Crystal, Symmetry, System, Method, Remark, Result
AgGaHf2P4, I-4, (103) surface, ML-r2SCAN, -, specific surface energy 0.85 J/m²
CaY2Cl8, Fmm2, -, ML-r2SCAN, -, static εr 6.6
"non-crystalline germanium-silicon-tellurium-sulfur (30 at.% Ge, 12 at.% Si, 40 at.% Te and 18 at.% S)", -, -, ML-r²SCAN with HSE06's shift, a learned potential made the glass; this method failed a lab check, predicted Tauc optical gap 0.74 eV
monoclinic Na6Mg3Hf2Zr4As12, C2/m, -, ML-r2SCAN, -, predicted energy gap 0.00 eV